README: all listed values are machine-learned estimates of what the stated method would give and should not be cited as calculations or measurements. Some random noise has been added.

The ML-r2SCAN number for the relaxed separation work (lower of the values for leaving the impurity on the film or on the substrate) of the Zn(0001)/β-YF3-type YF3(010) stack with Mn at a coverage of 1/3 ML between the layers (remark: not checked against measurements) is 0.3 J/m².
The relaxed work of separation (impurity left on the energetically preferred surface) obtained with ML-r2SCAN for the Al(111)/tetragonal zirconia-type HfO2(001) interface with Cr impurities at 2.4e14 cm⁻² (remark: not checked against measurements) is 1.11 J/m².
With exchange and correlation described by ML-r2SCAN+rVV10, the relaxed adhesion energy (work per area to split the interface, minimized over which surface keeps the impurity) for Y(0001) in contact with rock salt-type HfC(001) across an interface containing H at a dose of 1.0e15 cm^-2 (remark: this method has passed no lab check, and failed one on pairs that react) is 2.86 J/m2.
For Cd(0001) on baddeleyite-type HfO2(001) with 11.4 atoms/nm² of F trapped beneath the film (remark: this method failed a lab check: a work of adhesion's change between two substrates), ML-r2SCAN+rVV10 gives the relaxed film-substrate work of separation as 1.62 J/m2.
For an interface holding a sheet density of 2.7e14 Mg atoms per cm² between Ir(111) and B-type pentoxide-type Nb2O5(110) (remark: not checked against measurements), the ML-r2SCAN relaxed separation work (lower of the values for leaving the impurity on the film or on the substrate) is 1.7 J/m².
Turning to the Al3Sc(111)/TaN(001) (rock salt structure) interface with 4.2 S atoms per square nanometre (remark: not checked against measurements), the ML-r2SCAN relaxed adhesion energy (work per area to split the interface, minimized over which surface keeps the impurity) amounts to about 0.6 J/m².
